# Surrogate-model predictions for real and hypothetical materials (not simulated directly)

When the (211) surface of NaO<sub>4</sub>RhTi (space group Pnma) is calculated with ML-r²SCAN, the ionization energy is 4.93 eV.